Properties predicted by machine learning for known or invented materials

Formula & Space group & Functional & Remark & Estimated minimum vertical gap between the valence and conduction bands [eV] \\
\hline
Hf$_2$O$_3$S & Pcca & ML-DFT-HSE06 & - & 3.61 \\
scandium oxysulphide & I4/mmm & ML-DFT-r2SCAN & - & 2.94 \\
Cu$_2$WTe$_4$ & C2/c & ML-DFT-HSE06 & - & 0.87 \\
PbSbO2I & Cmc21 & ML-DFT-HSE06 & - & 2.98 \\
PbFCl-type HoSF & - & ML-DFT-r2SCAN & 4f levels left out & 1.62 \\
InCrO$_4$F & C2/m & ML-DFT-HSE06 & - & 3.96 \\
GdPtF$_7$ & P2$_1$/c & ML-DFT-r2SCAN & - & 2.95 \\
InSb(V2O7)2 & Pna21 & ML-DFT-HSE06 & - & 4.05 \\
InTiSbO6 & Pbcm & ML-DFT-HSE06 & - & 4.06 \\
(O$_2$)AsF$_6$ & P-1 & ML-r²SCAN+rVV10 & - & 1.87 \\
TlBi$_{11}$O$_6$F$_{24}$ & P1 & ML-r²SCAN+rVV10 & - & 3.18 \\
ZnGaFeGeN4 & Pc & ML-DFT-HSE06 & - & 2.89 \\
KAg2GaF6 & P21/c & ML-DFT-r2SCAN & - & 2.52 \\
RbMo₃Cl₇ & C2/c & ML-r²SCAN+U+rVV10 & - & 3.28 \\
Rb2B2Ti3O10 & P-1 & ML-r²SCAN+U & - & 3.45 \\
CaMg$_3$Ti$_4$O$_{12}$ & Immm & ML-DFT-HSE06 & - & 4.06 \\
Y2O2IBr & P4mm & ML-DFT-r2SCAN & - & 4.18 \\
SrYNaSe3 & Cmcm & ML-DFT-HSE06 & - & 2.84 \\
KCo$_2$S$_3$ & P2$_1$/m & ML-DFT-r2SCAN & - & 0.56 \\
Na$_2$CdSiS$_4$ & I-42m & ML-DFT-HSE06 & - & 3.62 \\
LiSr$_4$Mo$_2$N$_7$ & P2/c & ML-DFT-HSE06 & - & 2.96 \\
BiCd$_2$AlO$_6$ & P2$_1$/c & ML-DFT-HSE06 & - & 2.11 \\
KNaBeSiS4 & I-4 & ML-DFT-HSE06 & - & 4.64 \\
TlInAg6Cl12 & P21/c & ML-DFT-HSE06 & - & 1.48 \\